Machine-learning estimates:

orthorhombic ScRh6Mg5 [No. 65] was studied in ML-r2SCAN, where its elastic constant (C13) equals 94 GPa.
Ca3Pt2Zn3 [Cmcm] was studied in ML-r2SCAN, where its daylight through a 10 nm film equals 33.0 %.